Q: What does ML-r2SCAN+rVV10 give for ordered CsGa0.5Al0.5Se2 (No. 5)?
A: The hole effective mass is 1.77 m0.

Task: estimate the ML-HSEsol result for ordered Cs0.125K0.75Li0.125Ge0.75Si0.25 (No. 205).
Answer: formation energy -0.23 eV/atom

Q: What does ML-HSE06 give for MgCuF4(010) surface (No. 15) (from the bulk band edges)?
A: The ionization potential is 9.78 eV.

Task: estimate the ML-r2SCAN result for Ag2CaBr4F4 (No. 15).
Answer: hole effective mass 1.67 m0

Q: What does ML-r2SCAN+rVV10 give for Pm-3n W(100) on Pa-3 MgTe2(110) (remark: this method failed a lab check)?
A: The ideal work of separation is 2.55 J/m^2.

Q: What does ML-r2SCAN give for SnCuAlGe3BAs5 (No. 82)?
A: The B0 is 74 GPa.

Q: What does ML-HSE06 give for Sc4C3(01-15) surface (No. 166) (from the bulk band edges)?
A: The ionization potential is 3.34 eV.

Q: What does ML-RPBE give for ordered Mo0.25W0.75Zn(001) surface (No. 47)?
A: The oxygen adsorption energy calculated with the RPBE functional is -0.12 eV.

Q: What does ML-r2SCAN+rVV10 give for amorphous Si20Ga11.5Ca5.6O62.9 (remark: a learned potential made the glass)?
A: The Young's modulus is 70 GPa.

Q: What does ML-r2SCAN give for IrSr2(110) surface (No. 225)?
A: The H adsorption energy (r2SCAN) is -0.97 eV.

Q: What does ML-r2SCAN+rVV10 give for Ni(111) on W-ended W2B(001) (CuAl2 structure) (remark: this method failed a lab check)?
A: The ideal work of separation is 5.55 J/m^2.

Q: What does ML-r2SCAN with HSE06's shift give for amorphous Si16.6B12.2Hf10.7O35.7N24.8 (remark: a learned potential made the glass; this method failed a lab check)?
A: The predicted Tauc optical gap is 4.30 eV.

Q: What does ML-r2SCAN+rVV10 give for I41md NbP(001) on Pm-3m Mg3NF3(100) (remark: this method failed a lab check)?
A: The ideal work of separation is 1.54 J/m^2.

Task: estimate the ML-r2SCAN result for amorphous La34.4Zr4.7O60.9 (remark: a learned potential made the glass).
Answer: static dielectric constant 26.7

Q: What does ML-r2SCAN+U give for HfFeY2O6 (No. 143)?
A: The predicted band gap Eg is 2.87 eV.

Q: What does ML-r2SCAN give for TiCu2Au3 (P4/mmm)?
A: The plasma energy ħω_p is 5.49 eV.